Surrogate-model predictions

Calculations on Y4C5 (110) on top of SrAgP (10-12) with ML-predicted r2SCAN+rVV10 (remark: this method failed a lab check: work of separation) yield a W_sep of 1.3 J/m².
With ML-predicted r2SCAN+rVV10, we obtain for Pbcn MgNb2O6(100) on R-3c Ga2O3(0001) a W_sep of 1.8 J/m².
With ML-predicted r2SCAN+rVV10, we obtain for HfRu (110) on top of Fe3Al (100) a W_sep of 3.7 J/m².
Calculations on Cmcm HfSi2(010) on I41/a SrWO4(112) with ML-predicted r2SCAN+rVV10 (remark: this method failed a lab check: work of separation) yield a W_sep of 1.6 J/m².